Estimated by a model fitted to DFT

silver bromide (100) grown on iron diphosphide (010) by ML-predicted r²SCAN+rVV10 => work of separation 0.7 J/m²
R-3c Ni3C(11-23) on I4/mmm Pa(110) by ML-predicted r²SCAN+rVV10 => work of separation 4.5 J/m²
scandium arsenide (100) grown on CuAl(001) by ML-predicted r²SCAN+rVV10 => work of separation 1.7 J/m²
zirconium(0001) grown on Nb3Au(100) by ML-predicted r²SCAN+rVV10 => work of separation 3.9 J/m²